Neural-network predictions for known or invented materials (not first-principles results)

Q: What does ML-r²SCAN+rVV10 give for orthorhombic Cu2BiSbS4 [Pmn21, #31]?
A: The electron effective mass is 0.5 m_e.